Estimates for ideal, clean interfaces

Ce (111) deposited on C40-structured NbSi₂ (0001)
functional: ML-predicted r²SCAN+rVV10
remark: this method has passed no lab check, and failed one on pairs that react
ideal work of separation (W_sep): 3.1 J/m2